ML-r2SCAN+rVV10 gives amorphous As41Se59 (remark: a learned potential made the glass) a mass per unit volume of 4.41 g/cm^3.
ML-r2SCAN+rVV10 predicts that amorphous Y72Nb21Co7 oxide (remark: a learned potential made the glass) has a mass per unit volume of 5.21 g/cm^3.
ML-r2SCAN meta-GGA gives amorphous B12Nb5W83 (remark: a learned potential made the glass) a mass per unit volume of 16.65 g/cm^3.
ML-r2SCAN+rVV10 gives amorphous As59Ge8Te33 (remark: a learned potential made the glass) a mass per unit volume of 5.15 g/cm^3.
ML-r2SCAN+rVV10 predicts that amorphous Sn0.39Ga0.36Zn0.25O1.57 (remark: a learned potential made the glass) has a mass per unit volume of 5.99 g/cm^3.
ML-r2SCAN+rVV10 predicts that amorphous Ti39Mg37Zr24 oxide (remark: a learned potential made the glass) has a mass per unit volume of 4.13 g/cm^3.
ML-r2SCAN meta-GGA predicts that amorphous P21W79 (remark: a learned potential made the glass) has a mass per unit volume of 16.19 g/cm^3.
ML-r2SCAN+rVV10 predicts that amorphous Si0.66Mg0.26Y0.08OxNy (N/(N+O) = 0.4) (remark: a learned potential made the glass) has a mass per unit volume of 3.06 g/cm^3.